The ML-estimated elastic constant C33 of Sc3YO6 is on the order of 340 GPa.